{"formula": "Pnma LaAsTe(101) on F-43m InP(111)B", "xc": "ML-r2SCAN+rVV10 with HSE06 band edges", "VBO (LaAsTe − InP) [eV]": 0.31}
{"formula": "C2/c ZrMo2O8(001)/Pm-3m BaSnO3(100) interface", "xc": "ML-r2SCAN+rVV10 with HSE06 band edges", "VBO (ZrMo2O8 − BaSnO3) [eV]": -1.32}
{"formula": "I4/mmm Na2HgO2(001) on Pnma Mg2SiO4(100)", "xc": "ML-r2SCAN+rVV10 with HSE06 band edges", "VBO (Na2HgO2 − Mg2SiO4) [eV]": 1.04}
{"formula": "Fm-3m Mg2Ge(110)/P4_2/mnm SnO2(100) interface, coincidence cell 2", "xc": "ML-r2SCAN+rVV10 with HSE06 band edges", "VBO (Mg2Ge − SnO2) [eV]": 3.57}
{"formula": "R-3m NaTlO2(10-14) on P21/c XeF4(10-2)", "xc": "ML-r2SCAN+rVV10 with HSE06 band edges", "VBO (NaTlO2 − XeF4) [eV]": 2.24}
{"formula": "Fm-3m NaCl(100)/P6_3/mmc YSF(0001) interface", "xc": "ML-r2SCAN+rVV10 with HSE06 band edges", "VBO (NaCl − YSF) [eV]": -1.53}
{"formula": "Pmn2_1 Cu2CdGeS4(110)/Pnnm InS(101) interface", "xc": "ML-r2SCAN+rVV10 with HSE06 band edges", "VBO (Cu2CdGeS4 − InS) [eV]": 0.12}
{"formula": "P6_3mc ZnO(0001)A/P4_2/m La2Pd2O5(100) interface", "xc": "ML-r2SCAN+rVV10 with HSE06 band edges", "VBO (ZnO − La2Pd2O5) [eV]": -0.36}